Output of a DFT surrogate

monolayer MoSSe (Se side down) on Zr(0001) by ML-r2SCAN+rVV10 with HSE06 band edges (remark: this method failed a lab check) -> n-type SBH 0.74 eV
Ca₃Ti₂O₇ (Cmcm, #63) by ML-r2SCAN, quasi-harmonic to first order -> r2SCAN-calculated average linear thermal expansivity at T = 300 K 11.1 ppm/K
KZn₂TaSe₄ (I-42m, #121), point defect Ge_Ta, in the growth that favours it most by ML-r2SCAN with HSE06 band edges (remark: further charges may be stable) -> formation energy ΔE_f with the Fermi level at the center of the bandgap 0.54 eV
SrAs₁₅ (Im-3, #204) by ML-r2SCAN+rVV10 -> ω_p 2.01 eV
Cu₂CdGeTe₂S₂ (C2, #5), point defect Znᵢ by ML-HSE06 (remark: further charges may be stable) -> trap level E_t − E_v (+/0) 0.85 eV
Hf₀.₆₆Zr₀.₂Sr₀.₁₄Ox glass by ML-r2SCAN+rVV10 (remark: a learned potential made the glass) -> formation energy -3.69 eV atom⁻¹
Zn₂GaAsS₂ (Cmc2₁, #36), (010) slab by ML-r²SCAN -> ionization potential (IP) 5.67 eV
Zn3Ta2O8 (C2/c), (110) surface, from the bulk band edges by ML-HSE06 -> ionization potential (IP) 8.59 eV